# Values estimated by a neural network for possibly hypothetical materials

monoclinic Tl₄OIBr (P2₁/m), I_Tl–Tl_I double antisite, charge: 0 / ML-r2SCAN / energy to exchange two nearby atoms: 2.35 eV